Neural-network predictions.

We ran ML-r2SCAN+U on WTlOCl4 [C2/m] and found that its universal anisotropy index is 2.3.